A fitted model's guesses for possibly hypothetical materials:

Na4Ca3I10 [P212121], (001) surface by ML-r²SCAN+rVV10 -> surface energy γ 0.22 J m-2
YGaₓLu₁₋ₓO₃ (x = 0.75)/PbTiO₃ heterojunction on a (001) La₀.₅Bi₀.₅Al₀.₅Sc₀.₅O₃ substrate by an ML model of a dielectric-dependent hybrid+SOC (remark: this method failed a lab check) -> valence band step from the second layer to the first layer -1.21 eV
AlₓGa₁₋ₓAs (x = 0.25)/InₓAl₁₋ₓP (x = 0.625) heterojunction on a (001) In₀.₆₂₅Ga₀.₃₇₅P substrate by ML-HSE06+SOC (remark: this method failed a lab check) -> conduction band step from the first layer to the second layer 0.21 eV
KGaO2 [Pbca] by ML-TASK -> predicted VBM–CBM gap 5.32 eV